Estimates for ideal, clean interfaces

compound	theory	remark	result
CuPd(110) on PbWO4(001)	ML-predicted r2SCAN+rVV10	this method failed a lab check: a work of adhesion's change between two substrates	ideal work of separation (W_sep) 0.9 J/m2
Os(10-10) [P63/mmc]/Pt2Si(100) [I4/mmm] interface	ML-predicted r2SCAN+rVV10	-	separation work 4.3 J/m2
Pm-3m YbHg(100) on I-42d MgGeAs2(100)	ML-predicted r2SCAN+rVV10	this method failed a lab check: work of separation	separation work 2.5 J/m2
LaMg2(110) [Fd-3m]/V2GaC(10-10) [P63/mmc] interface	ML-predicted r2SCAN+rVV10	-	separation work 2 J/m2
Pt(110) [Fm-3m]/Au(110) [Fm-3m] interface	ML-predicted r2SCAN+rVV10	-	separation work 3.9 J/m2
Ni3Si(100) [Pm-3m]/NdCd(100) [Pm-3m] interface	ML-predicted r2SCAN+rVV10	-	separation work 3.7 J/m2
HfC(100) [Fm-3m]/Ba2ZnN2(001) [I4/mmm] interface	ML-predicted r2SCAN+rVV10	this method failed a lab check: work of separation	separation work 0.9 J/m2
NbC(100) [Fm-3m]/Bi2O2Te(101) [I4/mmm] interface	ML-predicted r2SCAN+rVV10	this method failed a lab check: work of separation	separation work 0.8 J/m2